Formula  Space group  System  Functional  Remark  Result
monoclinic AgCeCsF6  P2_1  -  ML-DFT (r2SCAN)  -  enthalpy of formation -3.19 eV per atom
P4O3S6  P21/m  -  ML-DFT (r2SCAN)  -  optical permittivity ε_opt 3.63
amorphous Hf–Zr–In–O (14.8 at.% Hf, 13.7 at.% Zr, 5.8 at.% In and 65.7 at.% O)  -  -  ML-r2SCAN+rVV10  a learned potential made the glass  tensile modulus 137 GPa
Pnma BaBr2(001) on Pnma SrZnO2(001)  -  -  ML-r2SCAN+rVV10 with HSE06 band edges  -  valence band step from SrZnO2 to BaBr2 -0.40 eV
orthorhombic CaSiSr  Pnma  Li incorporated on the Ca sublattice  ML-r2SCAN with HSE06 band edges  further charges may be stable  transition level ε(0/-1) measured from the VBM 0.01 eV
WS2 monolayer supported on ZrSiSe  -  -  ML-r2SCAN+rVV10  -  work per unit area to rigidly separate the interface 0.30 J/m²
triclinic BGaHfO5  P-1  -  ML-DFT (r2SCAN)  -  predicted E_gap 4.84 eV
ZrS2 monolayer supported on Ag(111)  -  -  ML-r2SCAN+rVV10  -  work per unit area to rigidly separate the interface 0.85 J/m²